Estimates, from a fitted model

Columns: ML-estimated thermal conductivity κ [W m⁻¹ K⁻¹]; ML-estimated formation energy [eV/atom]
Sr2Cr2Ga8Te3Se14: 0.79, -0.90
YCo4Si3P9: 6.0, -0.61
C2/c Na2TiO3: 3.02, -2.69
Cs2Pr3Ag14O14: 0.73, -1.14
Ge(W3S4)2: 3.28, -0.61
Cs3P2Cl9: 0.51, -1.46
K2CuBr4: 1.01, -1.39
CaMg2P2: 6.7, -1.12
NaY(SeO4)2: 2.82, -1.77
La(OLi)3: 3.25, -2.70
FeBiPd: 8.9, -0.10
Zn2Sn0.3Si0.7: 8.2, -0.04
Imma AgBiGeS4: 0.56, -0.34
LiPrSeO: 2.95, -2.61
GdNb2Cl13: 0.93, -1.67
HPO3: 2.66, -1.98
YbCd2Bi2: 1.95, -0.39
Al2Tl4Si2Te9: 0.438, -0.39
Mn2Zn3Ge2As2P4: 3.22, -0.30
TbCl3O12: 1.91, -0.64
InSb4As3: 4.71, -0.05
I4/mmm Ca4Ge3O10: 4.77, -2.73
I-43d Mg3.38La0.62Bi3: 2.02, -0.49
Fm-3m In0.672Ga0.168Te: 0.69, -0.40